Learned estimates of DFT results (not calculations).

At the ML-r2SCAN level, glassy Sr-B-Na-O (cation ratio Sr:B:Na = 64:30:6) (remark: a learned potential made the glass) shows an ε(0) of 11.0.

At the ML-r2SCAN level, glassy B0.096C0.783N0.12:H (17 at.% H, mass density 2.918 g cm⁻³) (remark: a learned potential made the glass) shows an ε(0) of 9.6.

According to ML-r2SCAN, glassy germanium-tellurium-selenium (19 at.% Ge, 16 at.% Te and 65 at.% Se) (remark: a learned potential made the glass) has an ε(0) of 10.8.

According to ML-r2SCAN, amorphous Si39Ga31W17Ti13 oxide (remark: a learned potential made the glass) has an ε(0) of 7.18.

At the ML-r2SCAN level, glassy La-Ta-O (cation ratio La:Ta = 52:48) (remark: a learned potential made the glass) shows an ε(0) of 21.2.

According to ML-r2SCAN, glassy Sr30.1Al18.4O39.2N12.4 (remark: a learned potential made the glass) has an ε(0) of 13.3.

At the ML-r2SCAN level, amorphous Ge43Si35Hf22 oxide (remark: a learned potential made the glass) shows an ε(0) of 6.80.

According to ML-r2SCAN, glassy Si24Al12.4Zr2.3O41.7N19.6 (remark: a learned potential made the glass) has an ε(0) of 7.49.